Predictions of a model fitted to DFT:

| Compound | Space group | System | Functional | Result |
|---|---|---|---|---|
| Ta2MgO6 | Cmmm, #65 | calculated at 300 K | ML-r²SCAN+U | monoisotopic lattice thermal conductivity 8.4 W/m-K |
| NpAuFrTe3 | Cmcm, #63 | temperature: 300 | ML-r²SCAN+rVV10 | average lattice thermal conductivity κ_L at 300 K without isotope scattering (Boltzmann transport equation, r2SCAN) 1.00 W/m-K |
| Sm3BO6 | Cmc21 | - | ML-r²SCAN | average lattice thermal conductivity κ_L at 300 K without isotope scattering (Boltzmann transport equation, r2SCAN) 4.4 W/m-K |
| NbTaCuO6 | R3, #146 | calculated at 300 K | ML-r²SCAN | monoisotopic lattice thermal conductivity 3.9 W/m-K |
| BiNiY | F-43m, #216 | calculated at 300 K | ML-r²SCAN | monoisotopic lattice thermal conductivity 8.7 W/m-K |
| CuMg14BS16 | I-42m | - | ML-r²SCAN+rVV10 | average lattice thermal conductivity κ_L at 300 K without isotope scattering (Boltzmann transport equation, r2SCAN) 5.1 W/m-K |
| Sc3YS6 | P21/m, #11 | calculated at 300 K | ML-r²SCAN | monoisotopic lattice thermal conductivity 3.4 W/m-K |
| Cr2SiO4 | Fddd, #70 | calculated at 300 K | ML-r²SCAN+U | monoisotopic lattice thermal conductivity 14.8 W/m-K |
| VPO5 | Pmmn, #59 | temperature: 300 | ML-r²SCAN+D4 | average lattice thermal conductivity κ_L at 300 K without isotope scattering (Boltzmann transport equation, r2SCAN) 8.4 W/m-K |
| MgBi2F12 | P-1, #2 | calculated at 300 K | ML-r²SCAN+rVV10 | monoisotopic lattice thermal conductivity 1.62 W/m-K |
| W2Ca2Ba4S9O3 | Fdd2, #43 | - | ML-r²SCAN | average lattice thermal conductivity κ_L at 300 K without isotope scattering (Boltzmann transport equation, r2SCAN) 0.78 W/m-K |
| VAg2Ba2S5 | C2/m, #12 | calculated at 300 K | ML-r²SCAN | monoisotopic lattice thermal conductivity 0.69 W/m-K |